Machine-learning estimates, not calculations

- sulvanite-type Cu3TaTe4(100) on top of cubic Li2S(110): estimated r2SCAN+rVV10 work of separation per unit area 0.53 J m⁻²
- tetragonal Co2B(110) on top of cubic BeS(100): estimated r2SCAN+rVV10 (remark: this method failed a lab check: work of separation) work of separation per unit area 2.53 J m⁻²
- Pnma AlO2H(100) on Fm-3m PbS(110): estimated r2SCAN+rVV10 work of separation per unit area 0.51 J m⁻²
- cubic Nb3Sn(110) on top of orthorhombic Si2N2O(110): estimated r2SCAN+rVV10 (remark: this method failed a lab check: work of separation) work of separation per unit area 2.73 J m⁻²